Rough figures, taken from calculations and perturbed at random.

Entry for the Bi–As complex (Bi<sub>Ge</sub>–As<sub>Ge</sub>) in α-germanium: approximate DFT (r2SCAN) E<sub>rel</sub> (lowest found at r = 5.68 Å, q = +2, zero at the nearest pair) = about -0.1 eV.
The approximate hybrid DFT (HSE06) result for the metastable (4+/3+) thermodynamic transition level above the valence band edge of the Cl–C complex (Cl<sub>O</sub>–C<sub>O</sub>) in monoclinic gallium oxide is 2.27 eV.
System: migration of the Zn interstitial in monoclinic HZO (Pc, no. 7, ordered ferroelectric, q=+2); functional: approximate DFT (r2SCAN); (0 1 0) in-plane migration barrier (upper bound): 1.8 eV.
Density functional theory with approximate hybrid DFT (HSE06) puts the binding energy of the complex for Al<sub>Zn</sub><sup>•</sup> + Cu<sub>Zn</sub><sup>×</sup> → (Al<sub>Zn</sub>-Cu<sub>Zn</sub>)<sup>•</sup> (energy released on pairing) for Al on Zn's site next to Cu on Zn's site in wurtzite ZnO (P63mc) at 0.53 eV.
For the Sn–S complex (Sn<sub>Zn</sub>–S<sub>O</sub>) in wurtzite zinc oxide (P6<sub>3</sub>mc, no. 186), approximate hybrid DFT (HSE06) gives the binding energy of the complex for neutral pair from neutral constituents (energy released on pairing) as -0.7 eV.
We consider the KLaO<sub>2</sub> (0001)/tetragonal HfO<sub>2</sub> (101) interface, for which the approximate r2SCAN+rVV10 with HSE06 band edges hole barrier from KLaO<sub>2</sub> into HfO<sub>2</sub> is 5.44 eV.
For a system consisting of La on Sr's site next to Sc on Ti's site in tetragonal SrTiO3 (I4/mcm) (remark: sensitive to the host's soft mode; the perfect host can distort, which the reference lacks), the approximate hybrid DFT (HSE06) binding energy of the complex for neutral pair from neutral constituents (energy released on pairing) is about 2.61 eV.
For the MoO<sub>3</sub> (100)/Pr<sub>2</sub>O<sub>2</sub>Te (102) interface, the work of separation (WoS) at the approximate r2SCAN+rVV10 level of theory is 1.3 J m-2.
The approximate HSE06+SOC functional places the hole barrier from In<sub>0.8125</sub>Al<sub>0.1875</sub>As into InAs<sub>0.5625</sub>P<sub>0.4375</sub> for In0.8125Al0.1875As/InAs0.5625P0.4375 on GaAs0.25Sb0.75(001) at about 0.17 eV.
The approximate hybrid DFT (HSE06) functional places the migration energy along [0 0 1] for migration of the He interstitial in hexagonal aluminum nitride (P6<sub>3</sub>mc, no. 186, wurtzite, q=0) at about 2.10 eV.
Approximate hybrid DFT (HSE06) interface segregation energy E<sub>seg</sub> with respect to bulk Si for interstitial F at the Ge/Si(001) interface (1.69×10¹⁴ per cm²): about -0.1 eV.
Density functional theory with approximate hybrid DFT (HSE06) puts the (2+/+) thermodynamic transition level above the valence band edge for Au on Si's site next to Ga on Si's site in diamond cubic Si (Fd-3m) (remark: at or just beyond a band edge in HSE06) at -0.30 eV.
